# Learned estimates of DFT results (not simulated directly)

[ML-HSEsol] strontium titanium fluoride SrTiF₆ (P2/c, monoclinic): total (electronic + ionic) dielectric constant = 9.5
[ML-r2SCAN+U and HSE06] Ni3P2O8 (Cmc21): total (electronic + ionic) dielectric constant = 7.1
[ML-r2SCAN] potassium terbium copper selenide KTb₂CuSe₄ (Cmcm, orthorhombic): total (electronic + ionic) dielectric constant = 14.9
[ML-r2SCAN] Ca₆V₄Au₃O₉F₁₇ (F4̄3m, cubic): total (electronic + ionic) dielectric constant = 12.4
[ML-r2SCAN and r2SCAN+rVV10] cesium lutetium arsenide Cs₃LuAs₂ (Cm, monoclinic): total (electronic + ionic) dielectric constant = 10.9
[ML-r2SCAN] C₇H₁₄ClNO₆ (P1̄, triclinic): total (electronic + ionic) dielectric constant = 4.20
[ML-PBEsol+U] Rb₂MnZr₃O₂F₁₂ (Imm2, orthorhombic): total (electronic + ionic) dielectric constant = 14.8
[ML-r2SCAN] ScMn₄TlCo₂Mo₂O₁₉ (P3̄m1, trigonal): total (electronic + ionic) dielectric constant = 15.2
[ML-r2SCAN+rVV10, with HSE06's ε∞] Gd3FeO6 (Cmc21): total (electronic + ionic) dielectric constant = 14.7
[ML-r2SCANh] ordered CdSi₀.₂₅Ge₀.₇₅O₃ (P6₃/m, hexagonal): total (electronic + ionic) dielectric constant = 9.5
[ML-r2SCAN+rVV10 and HSE06] Rb4LiGd2YCl6F8 (P1): total (electronic + ionic) dielectric constant = 7.6
[ML-r2SCAN] titanium aluminum mercury selenide TiAl₂HgSe₄ (P2₁/c, monoclinic): total (electronic + ionic) dielectric constant = 10.9